Surrogate-model predictions

[ML-estimated r2SCAN+rVV10] I4/mmm Sr4P2O (001) deposited on P4/mmm K2PdCl4 (001): work of separation = 0.85 J/m2
[ML-estimated r2SCAN+rVV10] N-ended TaN (0001) (tungsten carbide structure)/Mo (110) interface (remark: this method has passed no lab check, and failed one on pairs that react): work of separation = 5.69 J/m2
[ML-estimated r2SCAN+rVV10] I4/mmm Sr2ZnN2 (001) deposited on F-43m CdSe (100): work of separation = 0.87 J/m2
[ML-estimated r2SCAN+rVV10] P21/m MoTe2 (001) deposited on Fm-3m HgF2 (111) (remark: this method failed a lab check: work of separation): work of separation = 0.44 J/m2
[ML-estimated r2SCAN+rVV10] I41/amd Mo2N(001) on Cmcm HfGe2(001): work of separation = 2.66 J/m2
[ML-estimated r2SCAN+rVV10] R-3m CuAlO2 (01-12) deposited on P21/c TlAsS2 (001): work of separation = 0.53 J/m2
[ML-estimated r2SCAN+rVV10] P41212 TeO2 (101) deposited on I41/amd TbPO4 (110): work of separation = 0.63 J/m2
[ML-estimated r2SCAN+rVV10] Fm-3m Pt (110) deposited on I41/a SrZnF4 (112) (remark: this method failed a lab check: work of separation): work of separation = 0.81 J/m2
[ML-estimated r2SCAN+rVV10] R-3m Y2C (0001) deposited on Im-3m Na (110): work of separation = 0.96 J/m2
[ML-estimated r2SCAN+rVV10] P21/c As2Se3(010) on R-3m TlBiS2(10-14): work of separation = 0.37 J/m2
[ML-estimated r2SCAN+rVV10] P-3m1 MgBr2(0001) on P3121 GaAsO4(0001): work of separation = 0.28 J/m2
[ML-estimated r2SCAN+rVV10] Cmcm TaB (010) deposited on I41/a CaWO4 (001) (remark: this method failed a lab check: work of separation): work of separation = 2.11 J/m2
[ML-estimated r2SCAN+rVV10] P6/mmm VB2(10-12) on F-43m GaP(110) (remark: this method failed a lab check: work of separation): work of separation = 2.19 J/m2
[ML-estimated r2SCAN+rVV10] P-3m1 Sc2C (0001) deposited on Fd-3m LiGa (111): work of separation = 1.61 J/m2
[ML-estimated r2SCAN+rVV10] NbB (111) (CrB type)/Sn (100) interface (remark: this method has passed no lab check, and failed one on pairs that react): work of separation = 2.38 J/m2
[ML-estimated r2SCAN+rVV10] Pnma LaInO3 (110) deposited on Fd-3m Mg2GeO4 (111): work of separation = 2.8 J/m2